Rough figures, taken from calculations and perturbed at random

At the approximate HSE06 level, a nearest-neighbor pair of Ti at a Si site and an O_C substitution in 4H-SiC shows a transition level above valence band (0/-1) of 2.33 eV.